YZrSi<sub>2</sub> [Pmc2<sub>1</sub>] / ML-r2SCAN meta-GGA / root-mean-square Fermi velocity 4.4 ×10⁵ m/s
La2Er3Ni4Ge8 [Cmcm] / ML-r2SCAN meta-GGA / root-mean-square Fermi velocity 3.6 ×10⁵ m/s
Ba<sub>2</sub>AuSi [R3m] / ML-r2SCAN+rVV10 / root-mean-square Fermi velocity 3.5 ×10⁵ m/s
Ti<sub>4</sub>Pd<sub>2</sub>Pt<sub>3</sub> [C2/m] / ML-r2SCAN meta-GGA / root-mean-square Fermi velocity 2.3 ×10⁵ m/s
VTaB<sub>2</sub> [Amm2] / ML-r2SCAN meta-GGA / root-mean-square Fermi velocity 5.4 ×10⁵ m/s
Rh$_{2}$Pt$_{10}$Pd$_{2}$GaTi [Pbam] / ML-r2SCAN meta-GGA / root-mean-square Fermi velocity 2.7 ×10⁵ m/s
La<sub>2</sub>Rh<sub>4</sub>PtSb<sub>3</sub> [P-4m2] / ML-r2SCAN meta-GGA / root-mean-square Fermi velocity 3.5 ×10⁵ m/s
NbGeNi<sub>14</sub> [P4/mmm] / ML-r2SCAN meta-GGA / root-mean-square Fermi velocity 1.7 ×10⁵ m/s
Rh2Mg3 [P-3m1] / ML-r2SCAN meta-GGA / root-mean-square Fermi velocity 5.7 ×10⁵ m/s
Sc<sub>5</sub>Ge<sub>2</sub>Te<sub>2</sub> [Cmce] / ML-r2SCAN meta-GGA / root-mean-square Fermi velocity 1.9 ×10⁵ m/s
BaV<sub>6</sub>As<sub>2</sub> [P4/mmm] / ML-r2SCAN meta-GGA / root-mean-square Fermi velocity 2.4 ×10⁵ m/s
InSc2S3 [P-3m1] / ML-r2SCAN meta-GGA / root-mean-square Fermi velocity 4.7 ×10⁵ m/s
Ti<sub>2</sub>RuMg<sub>2</sub> [P4/mbm] / ML-r2SCAN meta-GGA / root-mean-square Fermi velocity 3.4 ×10⁵ m/s
La<sub>2</sub>Cu<sub>3</sub>AgAl<sub>4</sub> [I4/mcm] / ML-r2SCAN meta-GGA / root-mean-square Fermi velocity 5.1 ×10⁵ m/s
TaRhB [P-62m] / ML-r2SCAN meta-GGA / root-mean-square Fermi velocity 3.1 ×10⁵ m/s
CaMn<sub>4</sub>F<sub>12</sub> [Im-3m] / ML-r2SCAN+U / root-mean-square Fermi velocity 4.8 ×10⁵ m/s
InTi<sub>2</sub>W [P4/mmm] / ML-r2SCAN meta-GGA / root-mean-square Fermi velocity 3.8 ×10⁵ m/s
Sc<sub>2</sub>VAg<sub>2</sub>Pt [P-42m] / ML-r2SCAN meta-GGA / root-mean-square Fermi velocity 3.0 ×10⁵ m/s
Nb13Au3 [Amm2] / ML-r2SCAN meta-GGA / root-mean-square Fermi velocity 3.6 ×10⁵ m/s
Mg<sub>2</sub>Ga<sub>5</sub> [I4/mmm] / ML-r2SCAN meta-GGA / root-mean-square Fermi velocity 10 ×10⁵ m/s
Tl<sub>4</sub>Ag<sub>4</sub>TeSe<sub>3</sub>S<sub>4</sub> [I2<sub>1</sub>2<sub>1</sub>2<sub>1</sub>] / ML-r2SCAN+rVV10 / root-mean-square Fermi velocity 3.1 ×10⁵ m/s
HfZrPSe [P-6m2] / ML-r2SCAN meta-GGA / root-mean-square Fermi velocity 5.3 ×10⁵ m/s
Sn<sub>5</sub>As<sub>4</sub>P [I4/mmm] / ML-r2SCAN meta-GGA / root-mean-square Fermi velocity 13 ×10⁵ m/s
Y2Mg6Sb [Pbca] / ML-r2SCAN meta-GGA / root-mean-square Fermi velocity 3.7 ×10⁵ m/s